Estimates only: a machine-learned model predicted what each named method would give, and no value below is a calculation or measurement. Some random noise has been added.

Note on the complex formed by a substitutional magnesium dopant and a substitutional hafnium dopant in Si: complex binding energy for neutral pair from neutral constituents (positive means attraction) with ML-predicted HSE06 is 1.7 eV.
Within the ML-predicted r²SCAN approximation, the interface segregation energy for Mg on a host lattice site at the Pt3Si (cementite type)/SiGe(001) interface (remark: an idealized interface) takes the value -1.90 eV.
In ML-predicted HSE06, the pair binding energy (positive means attraction) for neutral pair from neutral constituents associated with a S-for-Ge substitution next to a Sb-for-Si substitution (SGe–SbSi) in zinc blende Si₀.₅Ge₀.₅ (alloy with ordered site occupancy) is 1.0 eV.
We report the ML-predicted r²SCAN segregation energy (best interface site versus semiconductor bulk, negative values favour pile-up) for the Ni3Si/Ge(111) interface with C on the Ge sublattice (remark: an idealized interface) as about -0.9 eV.
Estimated relaxed film-substrate work of separation for Ag(001)/MgF2(110) with C at a coverage of 0.58 ML between film and substrate (remark: this method failed a lab check: a work of adhesion's change between two substrates) (ML-predicted r2SCAN+rVV10): about 0.7 J m⁻².
Going by ML-predicted HSE06, the attachment energy (one extra neutral interstitial joining a neutral cluster, positive if bound) for a vacancy with three Mg on neighbouring lattice sites in Si-I with an extra Ti atom between lattice sites attached should be 1.86 eV.
In the case of an extra Zr atom between lattice sites added to the Se3V cluster in diamond-cubic Ge, the attachment energy (one extra neutral interstitial joining a neutral cluster, positive if bound) from ML-predicted HSE06 is about 2.4 eV.
If you need the work of adhesion (energy per area to part the interface into relaxed surfaces, leaving the impurity where the energy is lower) for the Ir(111)/MoB2(10-14) junction incorporating 2.9 B atoms per square nanometre (remark: not checked against measurements), ML-predicted r²SCAN gives 3.9 J m⁻².
Next is the Cd_Mg–Ge_Mg pair in MgO (magnesium oxide) (Fm-3m, No. 225), where ML-predicted HSE06 puts the binding energy (positive if they attract) (between neutral defects) at 1.19 eV.
With ML-predicted r²SCAN, the interfacial segregation energy for the Zn interstitial at the plane of contact between Au and Si(110) (remark: an idealized interface) is -3.2 eV.
In the ML-predicted r2SCAN+rVV10 description of a layer of Nb(110) on a substrate of HfN(110) with 0.45 ML of Zr sandwiched between them (remark: this method has passed no lab check, and failed one on pairs that react), the relaxed work of separation (cost per unit area of detaching the film, with the impurity on the more favourable face) is 3.2 J m⁻².
The ML-predicted HSE06 result for the binding energy E<sub>b</sub> (energy cost of separating the pair) for neutral pair from neutral constituents of a Ta–Co defect pair (Ta<sub>Si</sub>–Co<sub>i</sub>) in zinc-blende SiGe (F-43m, compositionally ordered alloy) is 1.9 eV.
For reference, the ML-predicted r²SCAN interface segregation energy for an extra Pd atom between lattice sites at an interface site in the amorphous Ga0.9Al0.1O1.5/Si(001) stack (remark: an idealized interface; a learned potential made the glass) is -0.2 eV.
System: the interface between NiAl(110) and ZrC(001) containing 1.2e15 atoms/cm² of B (remark: this method has passed no lab check, and failed one on pairs that react); functional: ML-predicted r2SCAN+rVV10; interfacial work of separation: about 2.99 J m⁻².
For a system consisting of the Na–Li complex ($\mathrm{Na_{i}}$–$\mathrm{Li_{Si}}$) in silicon (Si), the ML-predicted HSE06 binding energy (positive if they attract) (between neutral defects) is about 1.9 eV.
Checked the ML-predicted HSE06 neutral-interstitial binding energy for diamond-cubic Ge containing interstitial H attached to the dopant-decorated vacancy AlV and got 1.9 eV.
Entry for the nickel-manganese pair (Ni_i–Mn_i) in hexagonal La2O3: ML-predicted HSE06 Eb (neutral pair from neutral constituents, positive = bound) = 1.32 eV.
